{"compound": "FeGaRh₂O₆", "space_group": "R3", "method": "ML-HSE06, on the structure from r2SCAN+U", "HSE06 electronic dielectric constant": 6.80}